Fe2WAl intermetallic (Ama2) was studied in ML-DFT-r2SCAN, where its intraband plasma frequency equals 2.4 eV.

amorphous N49Bi41O10 at 2.878 g/cm³ was studied in ML-DFT-r2SCAN (remark: a learned potential made the glass), where its ε(0) equals 23.

a solid solution of indium in aluminum at a temperature of 900 K was studied in ML-DFT-r2SCAN, where its GB segregation free energy equals -0.5 eV.

Sb8Se3O9 (P-1) was studied in ML-DD-r2SCANH with spin-orbit coupling, where its estimated energy band gap equals 2.3 eV.

Within ML-r2SCAN+rVV10, the tetragonal barium titanate (110)/fcc copper (100) interface, fit 2 (remark: this method failed a lab check) is found to have a work of separation per unit area of 1.2 J m⁻².

Within ML-r2SCAN+rVV10, R-3m RbSmO2(0001) on Fm-3m ThGe(100) (remark: this method failed a lab check) is found to have a work of separation per unit area of 0.3 J m⁻².

a film of hexagonal magnesium (0001) on β-YSF (10-10) was studied in ML-r2SCAN+rVV10 with HSE06 band edges (remark: this method failed a lab check), where its Schottky barrier to the conduction band equals 0.3 eV.

Within an ML model of a dielectric-dependent hybrid + SOC, the barium titanate/calcium titanate heterojunction, pseudomorphic on PbTiO3(001) (remark: this method failed a lab check) is found to have a hole barrier from BaTiO3 into CaTiO3 of 0.2 eV.

Within ML-DFT-r2SCAN, Ga9NiAg6Pd2 (P4/mmm) is found to have an electron-phonon resistivity at 300 K of 14 uOhm cm.

the PbTi0.75Hf0.25O3/KNb0.75Ta0.25O3 heterojunction, pseudomorphic on SrZr0.25Ti0.75O3(001) was studied in an ML model of a dielectric-dependent hybrid + SOC (remark: this method failed a lab check), where its hole barrier from PbHf0.25Ti0.75O3 into KTa0.25Nb0.75O3 equals 1.0 eV.

The (010) facet of Mg3Ti2O7 (magnesium titanium oxide) (Cmc21) was studied in ML-DFT-r2SCAN, where its ionization energy equals 6.7 eV.

Within ML-DFT-r2SCAN, the (20-1) facet of Pd3AuB (palladium gold boride) (C2/m) is found to have a vacuum work function of 4.9 eV.

BaPbSiSe4 (P21/m) was studied in ML-r2SCAN+rVV10, where its effective mass of electrons equals 0.6 m0.

C16H12O5S (P-1) was studied in ML-r2SCAN+rVV10, where its shear modulus G equals 6 GPa.

Within ML-DFT-HSE06, a native oxygen interstitial (O_i) in Li2Te6O13 (C2/m) (remark: further charges may be stable) is found to have a (+/0) donor level above the valence band of 0.9 eV.

amorphous Si32As30Se27S11 was studied in ML-DFT-HSE06 (remark: a learned potential made the glass), where its estimated energy gap excluding band tails equals 2.4 eV.